compound; space group; functional; remark; result
PdCoO2(0001) on top of CuPN2(110); -; ML-r²SCAN+rVV10 with HSE06 band edges; this method failed a lab check; Ec − EF at the interface 2.15 eV
MnV(PO4)2; P21/m; ML-DFT-HSE06; -; predicted band gap Eg 1.70 eV